- SnP [I4_1md, No. 109], (100)-oriented surface: ML-RPBE adsorption energy of CO by RPBE -0.04 eV
- Ar(111)/InP(110) heterojunction: ML-r2SCAN+rVV10 with HSE06 band edges valence offset (film less substrate) -5.64 eV
- TbSeI [I4_1/a, No. 88], (100)-oriented surface: ML-r²SCAN (remark: 4f levels left out) ionization energy 6.26 eV
- Ba2Sr2HfOs [Pmma, No. 51]: ML-r²SCAN formation energy 0.04 eV/atom
- Ga0.0625In0.9375P/Al0.5Ga0.5As0.3125Sb0.6875 heterostructure on a (001) AlAs0.4375Sb0.5625 substrate: ML-HSE06 + SOC (remark: this method failed a lab check) electron barrier from the first layer into the second 0.75 eV
- I8CuB2 [C2/m, No. 12]: ML-r²SCAN plasma frequency 1.32 eV
- CdTe0.8125Se0.1875/MgTe0.125Se0.875 heterostructure on a (001) ZnS0.4375Te0.5625 substrate: ML-HSE06 + SOC (remark: this method failed a lab check) hole barrier from the first layer into the second 1.47 eV
- amorphous Bi16Se45S39: ML-r2SCAN+rVV10 (remark: a learned potential made the glass) formation energy 0.02 eV/atom
- a-Si0.55Al0.27Y0.18O0.887N0.592: an ML model of a learned potential density 3.32 g/cm³
- amorphous Si0.7Ta0.3O2.15 on Si: ML-r2SCAN with hybrid band edges (remark: a learned potential made the glass; this method failed a lab check) electron barrier 1.54 eV
- trigonal GeO2(10-11)/Ca2Si(100) heterojunction, lattice match 2: ML-r2SCAN+rVV10 with HSE06 band edges valence offset (film less substrate) -4.77 eV
- LaCu2(10-11) on NaHoS2(0001): ML-r2SCAN+rVV10 with HSE06 band edges (remark: this method failed a lab check; 4f levels left out) electron barrier 0.21 eV
- amorphous 87ZrO2·13SiO2: ML-r²SCAN (remark: a learned potential made the glass) static dielectric constant 20.8
- a-Si0.5Ba0.35Hf0.15O1.004N0.43: ML-r2SCAN+rVV10 (remark: a learned potential made the glass) density 4.84 g/cm³
- LiCuAl4 [I4/mmm, No. 139]: ML-r²SCAN shear modulus 48.5 GPa
- Ta6O [Fddd, No. 70], (031)-oriented surface: ML-r²SCAN work function 4.37 eV